Machine-learning estimates, not calculations

When Ba substituting for W paired with an O_i interstitial in bulk 2H-WSe2 is calculated with ML-HSE06, the neutral binding energy is 1.01 eV.